# Surrogate-model predictions for real and hypothetical materials

* Ge(110) contacted by FeB<sub>4</sub>: ML-r²SCAN interfacial energy γ 1.53 J m-2
* non-crystalline (B<sub>2</sub>O<sub>3</sub>)<sub>0.266</sub>(SiO<sub>2</sub>)<sub>0.481</sub>(GeO<sub>2</sub>)<sub>0.253</sub>: ML-r²SCAN+rVV10 (remark: a learned potential made the glass) Young's modulus of elasticity 40.5 GPa
* I4<sub>1</sub>/amd ThCl<sub>4</sub>(101)/P-3m1 HfS<sub>2</sub>(0001) interface: ML-r²SCAN+rVV10 with HSE06 band edges hole barrier from ThCl<sub>4</sub> into HfS<sub>2</sub> -1.64 eV
* Be3Cr2Fe14Co2Pd3 in P21/m, neutral Co vacancy, Co-rich: ML-r²SCAN energy of formation 1.80 eV
* rhodium (Rh), hafnium dissolved at low concentration: ML-r²SCAN heat of solution with respect to the pure elemental solute -2.62 eV
* ScTe4 in P4/mcc, (110) surface: ML-r²SCAN+rVV10 electron work function 4.81 eV
* As3 Au1 in P-1, (010)-oriented surface: ML-RPBE E<sub>ads</sub>(S) from RPBE 0.33 eV
* calcium pyroantimonate (Ca<sub>2</sub>Sb<sub>2</sub>O<sub>7</sub>) in C2/m, oxygen vacancy defect: ML-HSE (remark: further charges may be stable) (-1/0) charge transition level above the VBM 4.08 eV
* Zr5CaSn3 in P63/mcm: ML-PBEsol + spin-orbit coupling ρ(300 K) 73 μΩ·cm
* CaAl2HfO6 in Pmn21, Ca on Al's site: ML-HSE (remark: further charges may be stable) (-1/0) charge transition level above the VBM 0.75 eV
* Cu2FeSnSe4 in I-42m, neutral Fe vacancy, Fe-rich: ML-r²SCAN energy of formation 0.98 eV
* Bi1 Cu1 S2 in Pnma, phosphorus incorporated on the sulfur sublattice: ML-r²SCAN+rVV10 with HSE06 band edges (remark: further charges may be stable) (0/+1) charge transition level above the VBM 0.14 eV
* Pt2 Y3 Zn4 in C2/m: ML-r²SCAN predicted band gap E<sub>g</sub> 0.00 eV
* amorphous Si85Ti8Y7 oxide: ML-HSE (remark: a learned potential made the glass) predicted E<sub>g</sub> including tail states 5.12 eV
* ZrNi on InAlP2(001): ML-r²SCAN with HSE06 band edges (remark: this method failed a lab check) electron Schottky barrier 0.94 eV
* Fm-3m Cu(111) on I-42d CuGaSe<sub>2</sub>(110): ML-r²SCAN+rVV10 (remark: this method failed a lab check) work of separation per unit area 1.41 J m-2
* 4H-SiC(0001) contacted by V<sub>3</sub>Ir: ML-r²SCAN with HSE06 band edges (remark: this method failed a lab check) electron Schottky barrier 1.15 eV
* Bi4 Mo3 O12 in Pc, molybdenum-on-bismuth antisite defect, under the most favorable growth conditions for the defect: ML-r²SCAN with HSE06 band edges (remark: further charges may be stable) E<sub>form</sub> (E<sub>F</sub> at midgap) 1.52 eV
* Co1 Hf1 Sc1 in P4/nmm: ML-r²SCAN bare plasma frequency ω<sub>pl</sub> 3.52 eV
* Cu1 Li2 in Pnnm: ML-r²SCAN average linear thermal expansion coefficient at room temperature 28.2 ×10⁻⁶ K⁻¹
* C18H24I2 in Cm: ML-r²SCAN+rVV10 predicted band gap E<sub>g</sub> 3.47 eV
* Ag1 Ga2 Pd2 in P4/mbm: ML-r²SCAN heat of formation -0.44 eV/atom
* SiGe(001) contacted by Gd<sub>5</sub>Si<sub>3</sub>: ML-r²SCAN with HSE06 band edges (remark: this method failed a lab check; 4f levels left out) electron Schottky barrier 0.38 eV
* C1 Ge1 Ti1 Zr1 in C2/m: ML-r²SCAN predicted band gap E<sub>g</sub> 0.00 eV